# Approximate values from a learned model for possibly hypothetical materials

ML-r2SCAN run on Y15Au5Se12O18 (space group I4/mmm) finished: vibrational zero-point energy = 45.3 meV atom⁻¹
ML-r2SCAN run on Ba5Zr2Sn2B4O19 (space group P3m1) finished: vibrational zero-point energy = 78 meV atom⁻¹
ML-r2SCAN run on Fe2S3 (space group C2/m) finished: vibrational zero-point energy = 38.2 meV atom⁻¹
ML-r2SCAN run on Ca5Pt2O12 (space group C2/m, #12) finished: vibrational zero-point energy = 63.1 meV atom⁻¹
ML-r2SCAN run on YIrGe (space group Pnma, #62) finished: vibrational zero-point energy = 27.1 meV atom⁻¹
ML-r2SCAN run on chromium arsenide (space group P6_3/mmc, #194) finished: vibrational zero-point energy = 36.5 meV atom⁻¹
ML-r2SCAN run on AgIr(SO4)2 (space group C2/m, #12) finished: vibrational zero-point energy = 91 meV atom⁻¹
ML-r2SCAN run on strontium metaniobate (space group C2/m, #12) finished: vibrational zero-point energy = 67.2 meV atom⁻¹